Q: What does ML-r²SCAN+rVV10 give for amorphous Bi0.53Nb0.27Ti0.17Al0.03O1.855 (remark: a learned potential made the glass)?
A: The average nearest-neighbor bond length is 2.147 Å.

Q: What does ML-r²SCAN+rVV10 give for amorphous As20Sn11Se69 (remark: a learned potential made the glass)?
A: The average nearest-neighbor bond length is 2.479 Å.

Q: What does ML-r2SCAN meta-GGA give for amorphous Ge15W85 (remark: a learned potential made the glass)?
A: The average nearest-neighbor bond length is 2.852 Å.

Q: What does ML-r²SCAN+rVV10 give for amorphous Ge12Sb5Te83 (remark: a learned potential made the glass)?
A: The average nearest-neighbor bond length is 2.780 Å.

Q: What does ML-r2SCAN meta-GGA give for amorphous Co27Fe41Nb21Zr11 (remark: a learned potential made the glass)?
A: The average nearest-neighbor bond length is 2.724 Å.

Task: estimate the ML-r²SCAN+rVV10 result for amorphous Ge16As43Se41 (remark: a learned potential made the glass).
Answer: average nearest-neighbor bond length 2.435 Å

Q: What does ML-r²SCAN+rVV10 give for amorphous Al18H4P50Ti28 (2.509 g/cc) (remark: a learned potential made the glass)?
A: The average nearest-neighbor bond length is 2.234 Å.

Task: estimate the ML-r²SCAN+rVV10 result for amorphous W17Te83 (remark: a learned potential made the glass).
Answer: average nearest-neighbor bond length 2.730 Å

Task: estimate the ML-r²SCAN+rVV10 result for amorphous Ge24S54Te22 (remark: a learned potential made the glass).
Answer: average nearest-neighbor bond length 2.331 Å

Task: estimate the ML-r²SCAN+rVV10 result for amorphous Si0.55Zr0.23W0.22OxNy (N/(N+O) = 0.39) (remark: a learned potential made the glass).
Answer: average nearest-neighbor bond length 1.906 Å

Task: estimate the ML-r²SCAN+rVV10 result for amorphous B68Si22Sr10 oxide (remark: a learned potential made the glass).
Answer: average nearest-neighbor bond length 1.669 Å

Q: What does ML-r²SCAN+rVV10 give for amorphous Zn0.59In0.21Ga0.2O1.205 (remark: a learned potential made the glass)?
A: The average nearest-neighbor bond length is 2.009 Å.

Task: estimate the ML-r²SCAN+rVV10 result for amorphous Ga14Sb15S71 (remark: a learned potential made the glass).
Answer: average nearest-neighbor bond length 2.334 Å

Task: estimate the ML-r²SCAN+rVV10 result for amorphous C44B43Si5N8 at 2.921 g/cm³ (remark: a learned potential made the glass).
Answer: average nearest-neighbor bond length 1.623 Å

Q: What does ML-r²SCAN+rVV10 give for amorphous In82La18 oxynitride with 41% N (remark: a learned potential made the glass)?
A: The average nearest-neighbor bond length is 2.282 Å.

Task: estimate the ML-r²SCAN+rVV10 result for amorphous C69Zn31 (3.097 g/cc) (remark: a learned potential made the glass).
Answer: average nearest-neighbor bond length 1.784 Å

Q: What does ML-r2SCAN meta-GGA give for amorphous Co46P13Se6Ta35 (remark: a learned potential made the glass)?
A: The average nearest-neighbor bond length is 2.646 Å.

Q: What does ML-r²SCAN+rVV10 give for amorphous Hf0.5Y0.5OxNy (N/(N+O) = 0.3) (remark: a learned potential made the glass)?
A: The average nearest-neighbor bond length is 2.220 Å.

Q: What does ML-r²SCAN+rVV10 give for amorphous Al47Ca32Y21 oxide (remark: a learned potential made the glass)?
A: The average nearest-neighbor bond length is 2.138 Å.

Task: estimate the ML-r²SCAN+rVV10 result for amorphous Si40Se31P29 oxide (remark: a learned potential made the glass).
Answer: average nearest-neighbor bond length 1.681 Å

Q: What does ML-r2SCAN meta-GGA give for amorphous Co8Fe51Si23Zr18 (remark: a learned potential made the glass)?
A: The average nearest-neighbor bond length is 2.687 Å.

Task: estimate the ML-r²SCAN+rVV10 result for amorphous Hf0.64Zn0.25Mg0.11O1.64 (remark: a learned potential made the glass).
Answer: average nearest-neighbor bond length 2.079 Å

Q: What does ML-r²SCAN+rVV10 give for amorphous Zr0.47Te0.27Hf0.26O2 (remark: a learned potential made the glass)?
A: The average nearest-neighbor bond length is 2.090 Å.

Task: estimate the ML-r²SCAN+rVV10 result for amorphous Ta39Ge16Sb21Te24 (remark: a learned potential made the glass).
Answer: average nearest-neighbor bond length 2.751 Å

Task: estimate the ML-r²SCAN+rVV10 result for amorphous Si0.76Y0.24OxNy (N/(N+O) = 0.1) (remark: a learned potential made the glass).
Answer: average nearest-neighbor bond length 1.865 Å

Task: estimate the ML-r²SCAN+rVV10 result for amorphous Si0.55Y0.28Al0.17OxNy (N/(N+O) = 0.07) (remark: a learned potential made the glass).
Answer: average nearest-neighbor bond length 1.926 Å

Q: What does ML-r²SCAN+rVV10 give for amorphous As20Sb38Se32Si10 (remark: a learned potential made the glass)?
A: The average nearest-neighbor bond length is 2.598 Å.

Task: estimate the ML-r²SCAN+rVV10 result for amorphous Cu41Sr26Hf24La9 oxynitride with 21% N (remark: a learned potential made the glass).
Answer: average nearest-neighbor bond length 2.319 Å

Task: estimate the ML-r²SCAN+rVV10 result for amorphous La89Co11 oxide (remark: a learned potential made the glass).
Answer: average nearest-neighbor bond length 2.428 Å

Q: What does ML-r²SCAN+rVV10 give for amorphous In0.48Si0.34Ga0.1Al0.08O1.67 (remark: a learned potential made the glass)?
A: The average nearest-neighbor bond length is 1.957 Å.

Task: estimate the ML-r²SCAN+rVV10 result for amorphous Ta0.77Te0.23O2.385 (remark: a learned potential made the glass).
Answer: average nearest-neighbor bond length 1.957 Å

Task: estimate the ML-r²SCAN+rVV10 result for amorphous Zn0.54Sn0.38Al0.08O1.42 (remark: a learned potential made the glass).
Answer: average nearest-neighbor bond length 2.014 Å